Values estimated by a neural network (not first-principles results)

With ML-r2SCAN+rVV10, we obtain for a neutral Ag vacancy in CsAgHfTe3 [Cmcm] (Ag-rich) a formation enthalpy of 0.26 eV. With ML-r2SCAN, we obtain for a neutral sulfur vacancy in SrScRhS4 [P21/m, #11] (S-rich) a formation enthalpy of 1.86 eV. Calculations on a neutral tellurium vacancy in La2GeTe4 [R-3m, #166] (Te-rich) with ML-r2SCAN+rVV10 yield a formation enthalpy of 2.74 eV. With ML-r2SCAN, we obtain for a neutral arsenic vacancy in Si5O(AsO4)6 [R-3, #148] (As-rich) a formation enthalpy of 9.43 eV. Calculations on a neutral silicon vacancy in La5Sc4Si4 [I4/m, #87] (Si-rich) with ML-r2SCAN yield a formation enthalpy of 3.07 eV. Calculations on a neutral oxygen vacancy in K3O(NO2) [I4cm, #108] (O-rich) with ML-r2SCAN yield a formation enthalpy of 1.68 eV. With ML-r2SCAN, we obtain for a neutral oxygen vacancy in AlMo3O6 [R-3, #148] (O-rich) a formation enthalpy of 5.30 eV. Calculations on a neutral sulfur vacancy in Bi3RuGe2S11 [Pnnn, #48] (S-rich) with ML-r2SCAN yield a formation enthalpy of 0.40 eV. Calculations on a neutral thorium vacancy in ThHf2O6 [C2/m, #12] (Th-rich) with ML-r2SCANh yield a formation enthalpy of 16.40 eV. With ML-r2SCAN, we obtain for a neutral aluminum vacancy in ThAg2Al [Fm-3m, #225] (Al-rich) a formation enthalpy of 1.93 eV. Calculations on a neutral oxygen vacancy in KNaO [I4/mmm, #139] (O-rich) with ML-r2SCAN yield a formation enthalpy of 5.13 eV. Calculations on a neutral nitrogen vacancy in Ta3Rb2N [P4132, #213] (N-rich) with ML-r2SCAN yield a formation enthalpy of 3.91 eV. Calculations on a neutral oxygen vacancy in HfGeO4 [P-1, #2] (O-rich) with ML-r2SCAN yield a formation enthalpy of 3.96 eV. With ML-r2SCAN, we obtain for a neutral Ir vacancy in WIr9Al2 [P4/mmm] (Ir-rich) a formation enthalpy of 1.97 eV. With ML-r2SCAN, we obtain for a neutral oxygen vacancy in ZnGa4Se10O [Pc, #7] (O-rich) a formation enthalpy of 3.35 eV. With ML-r2SCAN+rVV10, we obtain for a neutral aluminum vacancy in GaAl3Sb4 [P-43m, #215] (Al-rich) a formation enthalpy of 2.96 eV.